Surrogate-model predictions

| Crystal | Space group | System | Method | Remark | Result |
|---|---|---|---|---|---|
| HfO2 | - | O-site P with an adjacent O vacancy in the +1 charge state, polar orthorhombic | ML-estimated r2SCAN | - | rate-limiting migration barrier 1.65 eV |
| wurtzite GaN | - | interstitial Sn atom with charge 0 | estimated HSE06 | - | migration enthalpy 1.45 eV |
| alpha-Al2O3 | - | Sn on Al's site next to interstitial Li | ML-estimated HSE06 | - | binding energy (positive if they attract) (between neutral defects) 3.23 eV |
| 4H-SiC | - | C_Si-K_i complex | ML-estimated HSE06 | shallow levels aren't counted | energy of the +1/-1 transition below the conduction band bottom 0.2 eV |
| silicon | - | In_Si + V_Si complex with charge -2 | surrogate r2SCAN | - | long-range migration barrier 2.02 eV |
| HfZrO4 | Pc | copper replacing a zirconium atom paired with tungsten on the hafnium site, an ordered alloy | ML-predicted HSE06 | - | binding energy associated with Cu_Zr(-2) + W_Hf(+1) → Cu_Zr–W_Hf(-1) 1.3 eV |
| zinc-blende InP | - | complex of the P_In substitutional defect and a single Al atom replacing In at nearest-neighbour separation | ML-HSE06 | - | binding energy (positive if they attract) (between neutral defects) 0.11 eV |
| β-Si3N4 | - | substitutional S on the N site as a nearest neighbour of substitutional C on the N site | ML-estimated HSE06 | shallow levels aren't counted | transition level above valence band (+1/0) 1.36 eV |